However they are worded, all statements below give machine-learned estimates of the named method's results, not calculations or measurements. Some random noise has been added.

In the ML-estimated r2SCAN description of substitutional Sb on the Si site at the junction of Os (hcp) and SiGe(001) (remark: an idealized interface), the dopant segregation energy (positive if the dopant prefers the semiconductor interior to every interface site) is about -0.97 eV.
Modelling the Be_Ge substitutional defect as a nearest neighbour of C substituting for Ge in Ge (Fd-3m) with ML-estimated HSE06, one finds that the pair binding energy (energy of the isolated neutral defects minus that of the neutral pair) is 0.3 eV.
For a system consisting of the first-neighbour pair formed by a vacancy left by a missing O atom and substitutional Re on the Mg site in MgO, the ML-estimated HSE06 binding energy (energy released when two neutral defects form a neutral pair) is 1.9 eV.
The table lists the ML-estimated HSE06 binding energy (energy released when two neutral defects form a neutral pair) for interstitial Al and the N-on-As substitution in adjacent positions in the AlAs (F-43m) lattice as about 0.7 eV.
Within ML-estimated HSE06, the incremental binding energy (separate cluster and interstitial minus the combined complex, all neutral) for the complex formed when the Nb interstitial joins a cluster of two Zn substituted next to a vacancy in silicon comes to 2.3 eV.
For a system consisting of zinc-blende ZnSe with a single O interstitial sitting right next to a single Bi atom replacing Se, the ML-estimated HSE06 neutral-pair binding energy (positive when the pair is more stable than its separate neutral parts) is about 1.2 eV.
With ML-estimated r2SCAN, the work of separation after relaxation for Cu(001) on V-ended V2AlC(0001) (211 MAX structure) with C at 4.0 atoms per nm² trapped beneath the film (remark: not checked against measurements) is 3.7 J/m².
ML-estimated HSE06 puts the binding energy of the added interstitial for the Na interstitial held at a single Zn3V defect in Si (remark: all defects neutral) at about 2.5 eV.
If ML-estimated r2SCAN+rVV10 is used for Pb(111) on Zr-ended Zr2SnC(0001) (211 MAX structure) with 1.3e15 Cl atoms per square centimetre where the two meet (remark: this method has passed no lab check, and failed one on pairs that react), the resulting interfacial work of separation is 0.97 J/m2.
